At the ML-DFT-r2SCAN level, PbCo4S8 (F-43m) (T = 300 K) shows an isotopically pure κ_ph of 9.2 W m⁻¹ K⁻¹.
According to ML-r2SCAN+U, V4CdO9 (P4/n) (T = 300 K) has an isotopically pure κ_ph of 4.1 W m⁻¹ K⁻¹.
According to ML-r2SCAN+rVV10, α-GaGeTe (T = 300 K) has an isotopically pure κ_ph of 15.2 W m⁻¹ K⁻¹.
At the ML-DFT-r2SCAN level, Zn3Ca9K8Si12O40 (P1) (T = 300 K) shows an isotopically pure κ_ph of 1.56 W m⁻¹ K⁻¹.
At the ML-r2SCAN+rVV10 level, PtNiZnMgS4 (P21/m) shows an isotopically pure average lattice thermal conductivity at 300 K (r2SCAN, BTE) of 7.4 W m⁻¹ K⁻¹.
According to ML-DFT-r2SCAN, GaLiF4 (I41/a) (T = 300 K) has an isotopically pure κ_ph of 3.24 W m⁻¹ K⁻¹.
At the ML-r2SCAN+U level, MnVAs2O8F2 (P-1) (T = 300 K) shows an isotopically pure κ_ph of 5.3 W m⁻¹ K⁻¹.
At the ML-DFT-r2SCAN level, CrB2O6 (Ibam) shows an isotopically pure average lattice thermal conductivity at 300 K (r2SCAN, BTE) of 4.8 W m⁻¹ K⁻¹.
According to ML-DFT-r2SCAN, BaK5CsSi8O20 (Pm) (temperature: 300) has an isotopically pure average lattice thermal conductivity at 300 K (r2SCAN, BTE) of 0.79 W m⁻¹ K⁻¹.
At the ML-r2SCAN+rVV10 level, HgGa6Zn2Te12 (I-4) (T = 300 K) shows an isotopically pure κ_ph of 2.54 W m⁻¹ K⁻¹.
According to ML-r2SCAN+rVV10, Co3Ga3Ra2Sb12P6 (P-1) (temperature: 300) has an isotopically pure average lattice thermal conductivity at 300 K (r2SCAN, BTE) of 2.87 W m⁻¹ K⁻¹.
According to ML-r2SCAN+rVV10, EuPS3 (P21/c) (temperature: 300) has an isotopically pure average lattice thermal conductivity at 300 K (r2SCAN, BTE) of 1.53 W m⁻¹ K⁻¹.